Calculated results with some random noise added

approximate HSE06 run on monoclinic HfO2, In on Hf's site next to Mg on Hf's site (remark: the host may rearrange around In_Hf–Mg_Hf(0)) finished: 0/-1 thermodynamic level (from VBM) = 1.13 eV
approximate HSE06 run on ZrO2 (P21/c), Cu interstitial [+1], monoclinic finished: long-range migration barrier (within the (1 0 0) plane) = 1.68 eV
approximate HSE06 run on 4H-SiC (P63mc), O_i interstitial beside O substituting for C finished: +2/0 charge-state transition energy above the VBM = 0.29 eV